Neural-network predictions

Task: estimate the ML-r²SCAN result for Zr2CrZn (space group P4/mmm).
Answer: plasma frequency 3.5 eV

Task: estimate the ML-r²SCAN result for a-Si0.65Y0.35OxNy (N/(N+O) = 0.4) (remark: a learned potential made the glass).
Answer: form. energy -2.4 eV per atom

Task: estimate the ML-r²SCAN result for Pd2CuZn3Al3 (space group P-62m).
Answer: shear elastic modulus 49 GPa

Task: estimate the ML-r²SCAN result for Ta and Tb on each other's sites in Tb3TaO7 (space group C2221) (charge: 0).
Answer: formation energy of a close antisite pair 1.8 eV